Estimates from a network trained on simulations

According to ML-r²SCAN+rVV10, the Cd_Al + Al_Cd antisite pair in rhombohedral CdAlPS (No. 160) (charge: 0) has an energy to exchange two nearby atoms of 1.2 eV.
At the ML-DFT-r2SCAN level, the Pd_Sn + Sn_Pd antisite pair in tetragonal BaPdSn (No. 97) (charge: 0) shows an energy to exchange two nearby atoms of 1.6 eV.
According to ML-DFT-r2SCAN, the Cu_Ga + Ga_Cu antisite pair in monoclinic Zr6CuGa2 (No. 10) (charge: 0) has an energy to exchange two nearby atoms of 0.2 eV.
At the ML-DFT-r2SCAN level, the Ag_Al + Al_Ag antisite pair in monoclinic Ag3Al5 (No. 8) (charge: 0) shows an energy to exchange two nearby atoms of 0.0 eV.
According to ML-DFT-r2SCAN, the Na_Cs + Cs_Na antisite pair in monoclinic CsNa2AsO4 (No. 11) (charge: 0) has an energy to exchange two nearby atoms of 1.4 eV.
According to ML-r²SCAN+rVV10, the Fe_Ta + Ta_Fe antisite pair in orthorhombic Ta2FeS5 (No. 63) (charge: 0) has an energy to exchange two nearby atoms of 2.2 eV.
According to ML-DFT-r2SCAN, the Ge_Ca + Ca_Ge antisite pair in rhombohedral Ca4SiGe3O12 (No. 148) (charge: 0) has an energy to exchange two nearby atoms of 3.6 eV.
According to ML-DFT-r2SCAN, Rh and Sn on each other's sites in YRh3Sn2 (P6mm) (charge: 0) has an energy to exchange two nearby atoms of 2.4 eV.
According to ML-DFT-r2SCAN, Zn and V on each other's sites in V3Zn (Pm-3n) (charge: 0) has an energy to exchange two nearby atoms of 0.5 eV.
According to ML-DFT-r2SCAN, the Ge_Se + Se_Ge antisite pair in rhombohedral Ge2Se3 (No. 166) (charge: 0) has an energy to exchange two nearby atoms of 1.5 eV.
According to ML-r²SCAN+rVV10, the Pd_Hf + Hf_Pd antisite pair in hexagonal Pd3HfSb5 (No. 193) (charge: 0) has an energy to exchange two nearby atoms of 1.6 eV.
According to ML-DFT-r2SCAN, Ni and Ce on each other's sites in Ce2NiGe3 (P6/mmm) (charge: 0) has an energy to exchange two nearby atoms of 4.2 eV.